Approximate values: calculated results with some random noise added.

The approximate r²SCAN result for the pairing energy (positive means attraction) for (C_N-C_N)^2- formed from C_N^- + C_N^- of N-site C paired with N-site C in beta-Si3N4 (P6_3/m, No. 176) is -0.5 eV.
The pairing energy (positive means attraction) for (Ge_Si-Li_i)^+ formed from Ge_Si^0 + Li_i^+ for Ge on a lattice site paired with the Li interstitial in Si, according to approximate HSE06, is -0.1 eV.
Approximate r²SCAN puts the pairing energy (positive means attraction) for (Si_Al-Te_As)^2+ formed from Si_Al^+ + Te_As^+ for Al-site Si paired with As-site Te in AlAs at about -1.02 eV.
For a system consisting of Al-site Be paired with Al-site Y in AlN, the approximate HSE06 pairing energy (positive means attraction) for Fermi energy at mid-gap is about 0.1 eV.
The approximate HSE06 result for the pairing energy (positive means attraction) for Fermi energy at the conduction band edge of O on As's site next to Sn on Ga's site in zinc-blende GaAs (F-43m) (remark: the host may rearrange around O_As(-1)) is about 1.53 eV.
In this work, the pairing energy (positive means attraction) for Fermi energy at the conduction band edge for Y on Al's site next to Zr on Al's site in α-Al2O3 (R-3c) (remark: some electrons of Y_Al–Zr_Al(-3) may be the host's own) at the approximate HSE06 level is about 1.2 eV.
The pairing energy (positive means attraction) for (Ge_Ga-N_i)^2+ formed from Ge_Ga^+ + N_i^+ for Ge on Ga's site next to interstitial N in wurtzite GaN (P63mc), according to approximate HSE06, is about -0.9 eV.
Our approximate r²SCAN estimate of the pairing energy (positive means attraction) for (F_O-Ge_Al)^0 formed from F_O^+ + Ge_Al^- for F on O's site next to Ge on Al's site in alpha-Al2O3 (R-3c) is about 1.2 eV.
Checked the approximate r²SCAN pairing energy (positive means attraction) for (Ga_Si-P_Si)^0 formed from Ga_Si^- + P_Si^+ for Ga on Si's site next to P on Si's site in 4H-SiC (P63mc) and got 0.30 eV.
Method: approximate r²SCAN; property: pairing energy (positive means attraction) for (Hf_Y-N_O)^5+ formed from Hf_Y^+ + N_O^4+; structure: Y-site Hf paired with O-site N in cubic Y2O3 (Ia-3, No. 206) (remark: Hf_Y–N_O(+5) may not be converged); value: about -0.75 eV.
Approximate r²SCAN predicts the pairing energy (positive means attraction) for (C_O-Hf_In)^7+ formed from C_O^6+ + Hf_In^+ for O-site C paired with In-site Hf in cubic In2O3 (remark: C_O–Hf_In(+7) may not be converged; C_O(+6) may not be converged) to be about -2.17 eV.
Turning to Al-site Hf paired with Al-site Si in rhombohedral LaAlO3 (R-3c, No. 167), the approximate PBE0 pairing energy (positive means attraction) for (Hf_Al-Si_Al)^2+ formed from Hf_Al^+ + Si_Al^+ amounts to 0.5 eV.
Note that the approximate HSE06 pairing energy (positive means attraction) for (Cl_O-Sc_Zr)^2+ formed from Cl_O^3+ + Sc_Zr^- for O-site Cl paired with Zr-site Sc in monoclinic ZrO2 (P2_1/c, No. 14) (remark: the host may rearrange around Cl_O(+3)) is 1.17 eV.
